Machine-learning estimates, not calculations

{"formula": "polar orthorhombic HfO2", "sg": "No. 29", "case": "diffusion of interstitial gold, 1+ charge state", "xc": "ML-estimated hybrid DFT (HSE06)", "migration barrier [eV]": 1.27}
{"formula": "4H-SiC", "case": "(Bi(Si) + Ni(i)) complex", "xc": "ML-hybrid DFT (HSE06)", "remark": "shallow levels aren't counted", "ε(+/0) − Ev [eV]": 2.26}
{"formula": "α-Al2O3", "sg": "R-3c", "case": "Fe on Al's site next to Mg on Al's site", "xc": "ML-predicted hybrid DFT (HSE06)", "pair binding energy (Fe(Al)^{+} + Mg(Al)^{0} → (Fe(Al)–Mg(Al))^{+}, positive means attraction) [eV]": 0.85}